Machine-learning estimates, not calculations

At the estimated HSE level, H in an interstitial position complexed with substitutional Al on the Ga site (Hᵢ–Al_Ga) in zinc-blende GaP shows a pairing energy (isolated defects minus complex) for EF = Ev + Eg/2 of 0.11 eV.

According to ML-HSE, In on Sn's site next to Na on Sn's site in alpha-SnO in P4/nmm has a pairing energy (isolated defects minus complex) for In_Sn⁻¹ + Na_Sn⁻¹ ⇌ (In_Sn–Na_Sn)⁻² of -0.25 eV.

According to ML-predicted HSE, substitutional Ti on the Ga site complexed with substitutional Mg on the Ga site (Ti_Ga–Mg_Ga) in hexagonal GaN has a pairing energy (isolated defects minus complex) for Mg_Ga⁻¹ + Ti_Ga⁺¹ ⇌ (Mg_Ga–Ti_Ga)⁰ of 0.6 eV.

At the surrogate HSE level, Cr in an interstitial position complexed with substitutional F on the Si site (Crᵢ–F_Si) in 4H-SiC shows a pairing energy (isolated defects minus complex) for F_Si⁻¹ + Crᵢ⁻¹ ⇌ (F_Si–Crᵢ)⁻² of 3.72 eV.

According to estimated HSE, vanadium in an interstitial position complexed with substitutional F on the O site in α-Al₂O₃ has a pairing energy (isolated defects minus complex) for n-type limit, EF = Ec of 2 eV.

According to ML-predicted HSE, substitutional Mn on the Zr site complexed with substitutional Mn on the Zr site (Mn_Zr–Mn_Zr) in zircon (ZrSiO₄) has a pairing energy (isolated defects minus complex) for Mn_Zr⁰ + Mn_Zr⁰ ⇌ (Mn_Zr–Mn_Zr)⁰ of 0.3 eV.

According to ML-predicted HSE, substitutional Be on the Hf site complexed with substitutional Al on the Zr site (Be_Hf–Al_Zr) in monoclinic ordered Hf₀.₅Zr₀.₅O₂ in Pc (long-range-ordered alloy) has a pairing energy (isolated defects minus complex) for Al_Zr⁻¹ + Be_Hf⁰ ⇌ (Al_Zr–Be_Hf)⁻¹ of 1.01 eV.

At the ML-estimated HSE level, substitutional Mo on the Al site complexed with La on the Al site (Mo_Al–La_Al) in rhombohedral AlLaO₃ shows a pairing energy (isolated defects minus complex) for La_Al⁰ + Mo_Al⁺¹ ⇌ (La_Al–Mo_Al)⁺¹ of 0.12 eV.

At the ML-HSE level, substitutional P on the Zr site complexed with substitutional La on the Zr site (P_Zr–La_Zr) in m-ZrO₂ shows a pairing energy (isolated defects minus complex) for La_Zr⁺¹ + P_Zr⁺² ⇌ (La_Zr–P_Zr)⁺³ of 0.6 eV.

According to ML-predicted HSE, an indium divacancy (V_In–V_In) in bixbyite In₂O₃ has a pairing energy (isolated defects minus complex) for V_In⁰ + V_In⁺¹ ⇌ (V_In–V_In)⁺¹ of 1.43 eV.

At the ML-predicted HSE level, substitutional Y on the Si site complexed with substitutional Be on the Si site (Y_Si–Be_Si) in β-Si₃N₄ in P6₃/m shows a pairing energy (isolated defects minus complex) for Be_Si⁰ + Y_Si⁺¹ ⇌ (Be_Si–Y_Si)⁺¹ of 1.96 eV.

According to ML-predicted HSE, substitutional Sr on the Si site complexed with substitutional P on the Ge site (Sr_Si–P_Ge) in zinc-blende Si₀.₅Ge₀.₅ in F4̄3m (long-range-ordered alloy) has a pairing energy (isolated defects minus complex) for P_Ge⁺¹ + Sr_Si⁻² ⇌ (P_Ge–Sr_Si)⁻¹ of 1.43 eV.